Surrogate-model predictions

surrogate HSE06 predicts that the Mn_C-V_C pair in 4H-SiC (remark: shallow levels aren't counted) has a transition level above valence band (+1/0) of 1.67 eV.
ML-HSE06 gives substitutional Si on the Zr site next to P at a site normally held by Zr in baddeleyite (ZrO2) (remark: shallow levels aren't counted) a transition level above valence band (-3/-4) of 5.17 eV.